Machine-learning estimates, not calculations

formula, functional, remark, result
gold(111)/yttrium monoselenide (100) interface, estimated r2SCAN+rVV10, -, ideal work of separation (W_sep) 2.01 J m-2
Pnma HfSi(001) on P63mc ZnO(11-20), estimated r2SCAN+rVV10, this method failed a lab check: work of separation, ideal work of separation (W_sep) 1.8 J m-2
copper(110)/platinum silicide (101) interface, estimated r2SCAN+rVV10, -, ideal work of separation (W_sep) 2.87 J m-2
CaGa2As2(10-14)/V2MoO8(010) interface, estimated r2SCAN+rVV10, -, ideal work of separation (W_sep) 1.62 J m-2
tantalum arsenide (103)/GeAsSe(001) interface, estimated r2SCAN+rVV10, this method failed a lab check: work of separation, ideal work of separation (W_sep) 0.33 J m-2
YIr2(110)/diplatinum silicide (101) interface, estimated r2SCAN+rVV10, -, ideal work of separation (W_sep) 3.85 J m-2
tantalum nitride (11-20) [P-6m2]/ruthenium(10-11) interface, estimated r2SCAN+rVV10, -, ideal work of separation (W_sep) 4.55 J m-2
R-3m PdCoO2(01-12) on P42/mnm Ti2N(210), estimated r2SCAN+rVV10, -, ideal work of separation (W_sep) 3.89 J m-2
scandium monogermanide (001)/strontium orthotitanate (110) interface, estimated r2SCAN+rVV10, this method failed a lab check: work of separation, ideal work of separation (W_sep) 1.53 J m-2
MgB9N(0001)/silicon(100) interface, estimated r2SCAN+rVV10, -, ideal work of separation (W_sep) 2.52 J m-2
molybdenum diboride (10-14)/SmSI(0001) interface, estimated r2SCAN+rVV10, this method failed a lab check: work of separation, ideal work of separation (W_sep) 0.44 J m-2
magnesium iodide (01-11)/Ag5SbS4(010) interface, estimated r2SCAN+rVV10, -, ideal work of separation (W_sep) 0.33 J m-2
Co2FeAl(110)/rubidium auride oxide (110) interface, estimated r2SCAN+rVV10, this method failed a lab check: work of separation, ideal work of separation (W_sep) 0.47 J m-2
iridium monosilicide (010)/rhombohedral molybdenum disulfide (0001) interface, estimated r2SCAN+rVV10, this method failed a lab check: work of separation, ideal work of separation (W_sep) 1.48 J m-2
platinum monogermanide (001)/aluminum phosphide (100) interface, estimated r2SCAN+rVV10, this method failed a lab check: work of separation, ideal work of separation (W_sep) 1.63 J m-2
Ibam Ti6Ge5(010) on I4/m Hf5Te4(100), estimated r2SCAN+rVV10, -, ideal work of separation (W_sep) 0.99 J m-2
tellurium trioxide (10-11)/disilicon dinitride oxide (010) interface, estimated r2SCAN+rVV10, -, ideal work of separation (W_sep) 3.36 J m-2
cobalt disilicide (110)/cesium bromide (110) interface, estimated r2SCAN+rVV10, this method failed a lab check: work of separation, ideal work of separation (W_sep) 0.45 J m-2
iridium(001) deposited on rhodium silicide (001), estimated r2SCAN+rVV10, "this method has passed no lab check, and failed one on pairs that react", separation work 4.16 J m-2
tungsten(110) deposited on rhenium diboride (11−20), estimated r2SCAN+rVV10, "this method has passed no lab check, and failed one on pairs that react", separation work 5.84 J m-2
Pm(0001)/ruthenium(0001) interface, estimated r2SCAN+rVV10, -, ideal work of separation (W_sep) 3.88 J m-2
nickel monoaluminide (110) deposited on C49-type titanium disilicide (111), estimated r2SCAN+rVV10, "this method has passed no lab check, and failed one on pairs that react", separation work 2.46 J m-2
TiIr3(110)/thorium dioxide (110) interface, estimated r2SCAN+rVV10, this method failed a lab check: work of separation, ideal work of separation (W_sep) 2.29 J m-2
Co2FeSi(110)/NbRh3(100) interface, estimated r2SCAN+rVV10, -, ideal work of separation (W_sep) 5.03 J m-2